Estimates for ideal, clean interfaces

[ML-estimated r²SCAN+rVV10] Rh(100) [Fm3̄m] on top of Ru₂B₃(101̄2) [P6₃/mmc]: work of separation = 4.89 J/m²